{"formula": "Ba2SrGe2", "sg": "Immm", "xc": "ML-r²SCAN, from the Fermi surface", "average Drude plasma frequency [eV]": 0.97}
{"formula": "Al0.875Ga0.125Sb/In0.125Al0.875As0.3125Sb0.6875 on InAs(001)", "xc": "ML-HSE06 + spin-orbit coupling", "remark": "this method failed a lab check", "CBO (In0.125Al0.875As0.3125Sb0.6875 relative to Al0.875Ga0.125Sb) [eV]": -0.08}
{"formula": "Ru3Al on amorphous Al2O3", "xc": "ML-r²SCAN", "remark": "a learned potential made the glass", "rigid work of separation [J/m²]": 1.84}
{"formula": "orthorhombic P (elemental phosphorus)", "sg": "Cmce", "case": "dilute Si impurity", "xc": "ML-r²SCAN+rVV10", "E_sol relative to the pure solute element [eV]": 0.72}